LaNi2AsP [P4/nmm, #129], (100) surface plane | ML-r²SCAN | surface energy σ: 1.14 J m⁻²
TaSe3(001)/PbTi3O7(001) interface | ML-r2SCAN+rVV10 with HSE06 band edges (remark: this method failed a lab check) | n-type Schottky barrier height: 1.65 eV
Ti8Os4B8Sc3Si5 [R3m, #160] | ML-r²SCAN | bulk modulus B: 204 GPa
MgGeN2 [R3], (0001) surface | ML-r²SCAN | ionization energy: 4.34 eV